Estimated by a model fitted to DFT

Formula, System, Method, "Binding energy, neutral complex from neutral partners [eV]"
baddeleyite-type HfO2, Al substituting for Hf as a nearest neighbour of the Cd_Hf substitutional defect, ML-estimated HSE06, 1.25